ML-HSE gives a substitutional Sm impurity at the Pb site in PbS₅Sn₂ (space group Pnma) (remark: further charges may be stable; 4f levels left out) a (0/-) defect level above the top of the valence band of 1.35 eV. ML-r²SCAN gives a Zr₃Tl gate electrode on a-Al₂O₃, with 2 interfacial O atoms per nm² (remark: a learned potential made the glass) a work of separation W_sep without relaxation of 2.53 J/m². ML-HSE predicts that the LiNiCl₃ (210) surface (space group Pm3̄m, No. 221) (from the bulk band edges) has an ionization energy of 8.13 eV. ML-r²SCAN predicts that Fe₂₅Si₃Ge₂B₄ (space group C2/m, No. 12) has a G-modulus of 80 GPa.